Machine-learning estimates, not calculations

Formula, Space group, Case, Functional, Remark, Transition level above valence band (0/-1) [eV]
α-quartz SiO2, P3221, C_O substitution paired with Zn on the Si site, ML-predicted HSE06, shallow levels aren't counted, 4.32